Estimated by a model fitted to DFT

wurtzite AlN (P6_3mc), C_i–Fe_Al pair by surrogate HSE (remark: shallow levels aren't counted) -> E(+1/0) - E_VBM 2.38 eV
diamond cubic Si (Fd-3m), interstitial Co next to interstitial vanadium (V, which isn't a vacancy) by surrogate HSE (remark: shallow levels aren't counted) -> E(+2/+1) - E_VBM 0.45 eV
ferroelectric orthorhombic HfO2, K_i–C_i pair by surrogate HSE (remark: shallow levels aren't counted) -> E(-1/-3) - E_VBM 5.78 eV
wurtzite GaN (P63mc), Ag on Ga's site next to interstitial N by surrogate HSE (remark: shallow levels aren't counted) -> E(+2/+1) - E_VBM 0.36 eV